Surrogate-model predictions

Crystal  Case  Functional  Binding energy (Fermi level at the conduction band's bottom) [eV]
4H-SiC  complex of chlorine substituting for carbon and a copper interstitial  estimated HSE06  0.91